| Formula | Symmetry | Case | Functional | Ionization potential [eV] |
|---|---|---|---|---|
| KScCr₂O₈ | P3̄m1 | (0001) facet, from the bulk band edges | ML-r²SCAN | 6.62 |